calcium palladium silicide (CaPdSi2) in P4/nmm | ML-r2SCAN | LSPR quality factor −ε′/ε″ (λ = 633 nm) 0.49